{"compound": "Pd(111)–N-ended Ta2N(11−21) interface", "method": "ML-r2SCAN+rVV10", "remark": "this method failed a lab check", "work of separation [J/m2]": 3.0}
{"compound": "Al(001)–Ti-ended Ti3SiC2(0001) interface", "method": "ML-r2SCAN+rVV10", "remark": "this method failed a lab check", "work of separation [J/m2]": 3.9}
{"compound": "RuAl(110)–HfSiO4(101) interface", "method": "ML-r2SCAN+rVV10", "remark": "this method failed a lab check", "work of separation [J/m2]": 1.4}
{"compound": "Bi(0001) on ReO3(110) (rhenium trioxide structure)", "method": "ML-r2SCAN+rVV10", "remark": "this method failed a lab check", "work of separation [J/m2]": 0.4}
{"compound": "Ta(110)–Sn-ended CaSnO3(010) interface", "method": "ML-r2SCAN+rVV10", "remark": "this method failed a lab check", "work of separation [J/m2]": 4.0}
{"compound": "Hf(0001) on SnO(001) (litharge structure)", "method": "ML-r2SCAN+rVV10", "remark": "this method failed a lab check", "work of separation [J/m2]": 1.6}
{"compound": "Cu3Au(111)–Ta2O5(100) interface", "method": "ML-r2SCAN+rVV10", "remark": "this method failed a lab check", "work of separation [J/m2]": 0.8}
{"compound": "Y(0001)–SrVO3(110) interface", "method": "ML-r2SCAN+rVV10", "remark": "this method failed a lab check", "work of separation [J/m2]": 3.2}
{"compound": "La(111)–Re-ended ReB2(0001) interface", "method": "ML-r2SCAN+rVV10", "remark": "this method failed a lab check", "work of separation [J/m2]": 3.2}
{"compound": "Pd(111)–Ti2N(101) interface", "method": "ML-r2SCAN+rVV10", "remark": "this method failed a lab check", "work of separation [J/m2]": 4.0}
{"compound": "NiAl(110)–Li2O(111) interface", "method": "ML-r2SCAN+rVV10", "remark": "this method failed a lab check", "work of separation [J/m2]": 0.5}
{"compound": "TiN(001)–K-ended KMgF3(001) interface", "method": "ML-r2SCAN+rVV10", "remark": "this method failed a lab check", "work of separation [J/m2]": 0.3}
{"compound": "Ag(001)–HfSi2(111) interface", "method": "ML-r2SCAN+rVV10", "remark": "this method failed a lab check", "work of separation [J/m2]": 1.9}
{"compound": "Ce(001)–4H-type SiC(11−20) interface", "method": "ML-r2SCAN+rVV10", "remark": "this method failed a lab check", "work of separation [J/m2]": 3.2}
{"compound": "Bi(0001) on ZnAl2O4(001) (spinel structure)", "method": "ML-r2SCAN+rVV10", "remark": "this method failed a lab check", "work of separation [J/m2]": 0.4}
{"compound": "Pt(001)–Mo2C(111) interface", "method": "ML-r2SCAN+rVV10", "remark": "this method failed a lab check", "work of separation [J/m2]": 4.4}